ML-HSE06 hybrid DFT gives SrCa4ScCdClO7 in P4/nmm a predicted band gap of 3.46 eV.

ML-G0W0 with spin-orbit coupling predicts that NaTeO2Br in P21/m has a predicted band gap of 4.35 eV.